# Values estimated by a neural network for real and hypothetical materials (not first-principles results)

Crystal & Theory & Remark & Result \\
\hline
a-MgO-SiO$_{2}$-Sc$_{2}$O$_{3}$ (molar ratio 64.2:28.9:7) & ML-DFT (r2SCAN) & a learned potential made the glass & predicted bandgap energy with band tails included 4.11 eV \\
a-Mg$_{0.68}$Sr$_{0.32}$O$_{0.64}$N$_{0.24}$ & ML-DFT (r2SCAN) & a learned potential made the glass & predicted bandgap energy with band tails included 1.98 eV \\
a-Ge$_{25}$S$_{75}$ & ML-r²SCAN+D3 & a learned potential made the glass & predicted E$_{g}$ (without band tails) 2.45 eV \\
a-Sb$_{60}$Se$_{20}$Ga$_{12}$Te$_{8}$ & ML-r²SCAN+D3 & a learned potential made the glass & predicted E$_{g}$ (without band tails) 1.08 eV \\
a-Al$_{2}$O$_{3}$-SiO$_{2}$-MgO (molar ratio 37.9:44.1:17.9) & ML-DFT (r2SCAN) & a learned potential made the glass & predicted bandgap energy with band tails included 4.26 eV \\
amorphous Si67Sr20Al7Ti6 oxynitride with 37% N & ML-hybrid DFT (HSE06) & a learned potential made the glass & predicted bandgap energy with band tails included 3.48 eV \\
a-Te$_{68}$Se$_{14}$Ge$_{9}$Al$_{9}$ & ML-r²SCAN+D3 & a learned potential made the glass & predicted E$_{g}$ (without band tails) 1.03 eV \\
amorphous Ge35Ga5Se51S9 & ML-r²SCAN+D3 & a learned potential made the glass & predicted E$_{g}$ (without band tails) 1.68 eV \\
a-As$_{34}$Si$_{27}$Ge$_{17}$Ga$_{14}$Te$_{8}$ & ML-hybrid DFT (HSE06) & a learned potential made the glass & predicted E$_{g}$ (without band tails) 1.78 eV \\
a-Si$_{0.83}$Ta$_{0.11}$Ti$_{0.06}$O$_{1.25}$N$_{0.54}$ & ML-hybrid DFT (HSE06) & a learned potential made the glass & predicted bandgap energy with band tails included 3.25 eV \\
a-Se$_{67}$As$_{20}$Si$_{13}$ & ML-r²SCAN+D3 & a learned potential made the glass & predicted E$_{g}$ (without band tails) 1.91 eV \\
amorphous As34Ga14Se52 & ML-hybrid DFT (HSE06) & a learned potential made the glass & predicted E$_{g}$ (without band tails) 2.06 eV \\
a-Te$_{56}$Se$_{29}$As$_{15}$ & ML-hybrid DFT (HSE06) & a learned potential made the glass & predicted E$_{g}$ (without band tails) 1.39 eV \\
amorphous Si50Al35Sc15 oxynitride with 8% N & ML-hybrid DFT (HSE06) & a learned potential made the glass & predicted bandgap energy with band tails included 4.86 eV \\
a-Y$_{2}$O$_{3}$-SiO$_{2}$-Al$_{2}$O$_{3}$ (molar ratio 29.1:50.7:20.1) & ML-DFT (r2SCAN) & a learned potential made the glass & predicted bandgap energy with band tails included 4.54 eV \\
amorphous Si59Ge12Se20Te9 & ML-hybrid DFT (HSE06) & a learned potential made the glass & predicted E$_{g}$ (without band tails) 1.84 eV \\
a-SiO$_{2}$-Ta$_{2}$O$_{5}$-Sc$_{2}$O$_{3}$ (molar ratio 78:15.9:6.1) & ML-DFT (r2SCAN) & a learned potential made the glass & predicted bandgap energy with band tails included 4.01 eV \\
a-Ge$_{0.55}$Al$_{0.45}$O$_{1.5}$N$_{0.19}$ & ML-hybrid DFT (HSE06) & a learned potential made the glass & predicted bandgap energy with band tails included 4.09 eV \\
a-MgO-SiO$_{2}$-Al$_{2}$O$_{3}$-Y$_{2}$O$_{3}$ (molar ratio 42.6:39.1:14.8:3.6) & ML-hybrid DFT (HSE06) & a learned potential made the glass & predicted bandgap energy with band tails included 5.35 eV \\
amorphous Y$_{2}$O$_{3}$-doped SiO$_{2}$ (7.5 mol% Y$_{2}$O$_{3}$) & ML-hybrid DFT (HSE06) & a learned potential made the glass & predicted bandgap energy with band tails included 6.06 eV \\
a-Si$_{0.41}$Al$_{0.33}$Ti$_{0.26}$O$_{1.1}$N$_{0.49}$ & ML-hybrid DFT (HSE06) & a learned potential made the glass & predicted bandgap energy with band tails included 3.14 eV \\
a-Si$_{0.72}$Al$_{0.17}$Sc$_{0.11}$O$_{1.22}$N$_{0.43}$ & ML-DFT (r2SCAN) & a learned potential made the glass & predicted bandgap energy with band tails included 3.29 eV \\
a-SiO$_{2}$-Ta$_{2}$O$_{5}$ (molar ratio 77.3:22.7) & ML-hybrid DFT (HSE06) & a learned potential made the glass & predicted bandgap energy with band tails included 5.23 eV \\
a-Se$_{52}$Ge$_{27}$S$_{12}$Si$_{9}$ & ML-hybrid DFT (HSE06) & a learned potential made the glass & predicted E$_{g}$ (without band tails) 2.35 eV \\
a-Se$_{67}$As$_{17}$Te$_{11}$Si$_{5}$ & ML-r²SCAN+D3 & a learned potential made the glass & predicted E$_{g}$ (without band tails) 1.50 eV \\
a-La$_{2}$O$_{3}$-SiO$_{2}$-MgO (molar ratio 32.5:49:18.5) & ML-hybrid DFT (HSE06) & a learned potential made the glass & predicted bandgap energy with band tails included 5.54 eV \\
a-Al$_{2}$O$_{3}$-Ta$_{2}$O$_{5}$-SiO$_{2}$ (molar ratio 61.9:15:23) & ML-hybrid DFT (HSE06) & a learned potential made the glass & predicted bandgap energy with band tails included 5.13 eV \\
a-SiO$_{2}$-Ta$_{2}$O$_{5}$-TiO$_{2}$ (molar ratio 55.9:24.2:19.9) & ML-hybrid DFT (HSE06) & a learned potential made the glass & predicted bandgap energy with band tails included 4.73 eV \\
amorphous Si30Sb3Se67 & ML-hybrid DFT (HSE06) & a learned potential made the glass & predicted E$_{g}$ (without band tails) 2.86 eV \\
a-Ge$_{45}$S$_{17}$Te$_{16}$Ga$_{14}$Sb$_{8}$ & ML-r²SCAN+D3 & a learned potential made the glass & predicted E$_{g}$ (without band tails) 1.25 eV \\
a-Si$_{0.65}$Sr$_{0.35}$O$_{1.24}$N$_{0.27}$ & ML-hybrid DFT (HSE06) & a learned potential made the glass & predicted bandgap energy with band tails included 4.43 eV \\
amorphous As79Ti21 oxide & ML-DFT (r2SCAN) & a learned potential made the glass & predicted bandgap energy with band tails included 3.10 eV \\